Formula  Symmetry  Theory  Plasma frequency along the direction where it is highest [eV]
Pt7Al2V  Pnnm  ML-r2SCAN  3.36
V3Fe  P6_122  ML-r2SCAN  3.97
Ti4Nb2SnGe  Cmcm  ML-r2SCAN  2.78
Pd2Al5  P2_1/m  ML-r2SCAN  5.58
Sc7Al3Cu3RuPt3  P2_1/m  ML-r2SCAN  3.54
Y2Cu5GeB2  P4/mbm  ML-r2SCAN  4.80
Sr7Co4Os2RuO21  P1  ML-r2SCAN+U  0.54
Zr2MgSi4In  P-3c1  ML-r2SCAN  4.31
Zr2As  P-3m1  ML-r2SCAN  3.57
Fe5W2N2  P2/m  ML-r2SCAN  3.46
Ni2ZnP  Cmcm  ML-r2SCAN  5.27
Ir4Ge5  P2_1/m  ML-r2SCAN  4.69